Machine-learning estimates, not calculations

Formula  Theory  Remark  Work of separation W_sep [J/m²]
Fm-3m MnS(100)/R-3m BaTiF6(10-10)  estimated r²SCAN+rVV10  -  0.6
Pm-3m TiTc(110)/Ia-3 Dy2O3(110)  estimated r²SCAN+rVV10  this method failed a lab check: work of separation  2